Task: estimate the ML-r2SCAN+rVV10 result for copper antimony disulfide(001) [Pnma].
Answer: ionisation energy 5.0 eV